Surrogate-model predictions

P migration by the interstitial mechanism in SiC (P63mc) (4H, charge +2) was studied in surrogate hybrid DFT (HSE06), where its migration barrier equals 1.88 eV.
The Sn-Sr pair (Sn_Al–Sr_Al) in α-Al2O3 was studied in surrogate hybrid DFT (HSE06), where its binding energy of the complex (> 0 is attractive) for Fermi energy at the valence band edge equals -0.31 eV.
The Ge-Cr pair (Ge_Si–Cr_i) in α-quartz O2Si was studied in ML-estimated hybrid DFT (HSE06) (remark: shallow levels aren't counted), where its E(+2/+1) - E_VBM equals 2.21 eV.
Within ML-predicted DFT (r2SCAN), interstitial Lu diffusion in monoclinic HfO2 (+1 charge state) is found to have a migration barrier of 2.35 eV.